Estimates, from a fitted model

# ML-estimated atomic volume [Å³]; ML-estimated Young's modulus [GPa]; ML-estimated formation enthalpy [eV atom⁻¹]
RbLi₂BO₃, 12.50 54 -2.40
Fe₅W₄, 12.95 320 0.01
Na₂.₉Li₀.₁H₇Ru, 10.75 44 -0.29
Cd₂Cu₂P₂H₁₂O₁₅, 9.40 65 -1.39
Se₂As, 26.0 28 -0.11
Ag₂S₀.₉₇Se₀.₀₃, 19.09 29 -0.11
K₃AuS₂, 31.5 22 -1.11
S0.9PbSe0.1, 26.4 71 -0.49